Surrogate-model predictions

Q: What does ML-r²SCAN+rVV10 give for a hexagonal NbAu$_2$(11-20)/tetragonal Mo$_2$N(100) junction?
A: The work of separation is 3.66 J/m².

Task: estimate the ML-r²SCAN+rVV10 result for an antifluorite Ir$_2$P(100)/cubic Pr$_2$O$_3$(100) junction (remark: this method failed a lab check: work of separation).
Answer: work of separation 2.02 J/m²

Q: What does ML-r²SCAN+rVV10 give for Cu$_3$Au(111) in contact with Si$_2$N$_2$O(110) (remark: this method failed its lab check)?
A: The work of separation is 1.7 J/m².

Task: estimate the ML-r²SCAN+rVV10 result for a tetragonal Fe$_2$B(211)/tetragonal Sn(110) junction.
Answer: work of separation 2.31 J/m²

Q: What does ML-r²SCAN+rVV10 give for a tetragonal CuAu(001)/trigonal Mg$_3$Sb$_2$(10-11) junction (remark: this method failed a lab check: work of separation)?
A: The work of separation is 1.95 J/m².

Task: estimate the ML-r²SCAN+rVV10 result for an orthorhombic V$_3$B$_4$(001)/orthorhombic Ag$_3$Sn(001) junction.
Answer: work of separation 3 J/m²

Task: estimate the ML-r²SCAN+rVV10 result for a hexagonal Zn(0001)/cubic YbHg(100) junction.
Answer: work of separation 2.04 J/m²

Q: What does ML-r²SCAN+rVV10 give for a tetragonal AlInP$_2$(112) [zincblende (110)]/cubic VFeSb(110) junction?
A: The work of separation is 2.46 J/m².

Q: What does ML-r²SCAN+rVV10 give for Fm-3m LaBi(100) on Pm-3m ErMg(100)?
A: The work of separation is 1.51 J/m².

Task: estimate the ML-r²SCAN+rVV10 result for a tetragonal Pt$_2$Si(100)/α-W(100) junction.
Answer: work of separation 4.39 J/m²

Q: What does ML-r²SCAN+rVV10 give for a tetragonal V$_8$N(110)/orthorhombic perovskite KNbO$_3$(010) junction (remark: this method failed a lab check: work of separation)?
A: The work of separation is 2.24 J/m².

Task: estimate the ML-r²SCAN+rVV10 result for a bct In(101)/hexagonal Mg(10-11) junction.
Answer: work of separation 1.35 J/m²